Estimates, from a fitted model

# ML-estimated atomic volume [Å³]; ML-estimated melting point T_m [K]; ML-estimated thermal conductivity k [W/m·K]
Er₂BaNiSe₅: 25 1700 0.97
SeN: 19.5 390 3.32
Li₃C₂BrO: 14.0 840 2.38
Ta₂Rh₂O₇: 11.2 1900 6.0
NiH₄ClOF₃: 10.7 620 2.18
MoAsNCl₆O: 25 360 0.92
EuSiSe: 25 1600 2.53
Ce₃Ga₅S₁₂: 22 1500 1.40
Si₅H₃O₃NiS: 15.8 820 4.59
Ru0.25Au0.75: 16.0 1300 20.6
RbGdTl₂Pt₃S₆: 24 1200 1.05
Ba2Bi0.17Sb1.83S5: 28 1100 0.62
BrCa2GaO3: 15.9 1600 3.05
GdH₆Se₂BrO₁₁: 12.5 680 1.47
Cs₂Sc₃O₈: 15.8 1500 2.05
H₂Ge₅O₄ (space group #29): 16.0 630 3.44
SrPt2Sn2: 22 1500 22.0
K₃As₇: 31 810 1.13
NaCuPO₃: 12.6 950 1.43
MgWCl₆: 24 710 2.12
Sn₀.₁₅Te₀.₀₇Pb₀.₈₅Se₀.₉₃: 29 1200 0.96
MnAg₂F₅: 13.8 830 1.00
Nd₂SF₄ (space group #166): 15.6 1700 2.61
Na₃Ca₃InAs₄: 26 1300 1.65
TmRbSe: 33 1500 5.4
Fe₁.₅₈Ca₀.₄₂AlN₄: 11.5 1500 8.9
TiTa2PH9Se2O5: 12.1 740 1.65
Rh₀.₀₆Ir₀.₉₄Sb₃: 25 1500 12.5
AlBi₂BrO₄: 15.8 1300 1.61
AsPNi: 15.7 1200 8.5
La₃Yb₃Br₂: 34 1300 3.69
BaSr2P2O10 (space group P21/c): 14.0 1600 1.63